Estimated by a model fitted to DFT

{"formula": "β-Ga2O3", "sg": "C2/m", "case": "nearest-neighbour configuration of Mo substituting for Ga and Zn at a site normally held by Ga", "xc": "surrogate HSE06", "E_B (neutral) [eV]": 2.68}
{"formula": "InGaZnO4", "sg": "P2/m", "case": "nearest-neighbour pair of the As-on-Zn substitution and the In monovacancy, an ordered alloy", "xc": "ML-predicted HSE06", "remark": "shallow levels aren't counted", "transition level for 0/-1 relative to the VBM [eV]": 2.67}